Estimates only: a machine-learned model predicted what each named method would give, and no value below is a calculation or measurement. Some random noise has been added.

Property: segregation energy (dopant energy at the best interface site minus that inside the semiconductor); system: the silver interstitial placed at the Sc₅Pb₃ (relaxed from COD 2310215)-on-Ge(100) interface (remark: an idealized interface); ML-r2SCAN value: -1.9 eV.
The pairing energy (energy released on pairing) for neutral defects for a complex of N at an interstitial site and Ba at a substitutional site in α-germanium, according to ML-HSE06, is 1.74 eV.
The ML-HSE06 prediction for the E$_b$ (neutral defects, isolated defects minus complex) of the Br$_\text{O}$–Y$_\text{Al}$ center in corundum (alumina) is 1.30 eV.
For the Pt (fcc)/Si(100) heterointerface hosting antimony substituting for Si (remark: an idealized interface), the segregation energy (dopant energy at the best interface site minus that inside the semiconductor) at the ML-r2SCAN level of theory is -1.3 eV.
The ML-r2SCAN+rVV10 data give the film-substrate work of separation (including relaxation, with the impurity remaining on the surface where it is more stable) for an interface holding 7.7 oxygen atoms per square nanometre between Pt(111) and PtCoO₂(01-12) (remark: this method has passed no lab check, and failed one on pairs that react) as 1.46 J/m^2.
The ML-HSE06 functional places the binding energy of the complex for neutral defects (energy released on pairing) for a copper interstitial neighboring a zirconium interstitial in 2H-tungsten diselenide (P6₃/mmc) at about 0.44 eV.
We consider substitutional indium on the Si site at the interface that SiGe(100) forms with Ti₀.₈B₀.₂O₁.₆₃N₀.₁₈ (remark: an idealized interface; a learned potential made the glass), for which the ML-r2SCAN solute segregation energy (energy with the dopant at its preferred interface site less that with it in the semiconductor) is -0.2 eV.
In the case of a layer of CoAl(110) on a substrate of Co-terminated CoSi(111) with chlorine at 0.71 monolayer coverage sandwiched between them (remark: not checked against measurements), the work of separation from ML-r2SCAN is 0.6 J/m^2.
